Machine-learning estimates, not calculations

crystal  method  remark  work per unit area to separate the interface into two free surfaces [J/m²]
P-3m1 Ag2F(10-10) on Pm-3m ScF3(100)  ML-estimated r²SCAN+rVV10  this method failed a lab check: work of separation  1.11
Fm-3m Co(111) on P21212 Pd7Se4(010)  ML-estimated r²SCAN+rVV10  -  2.69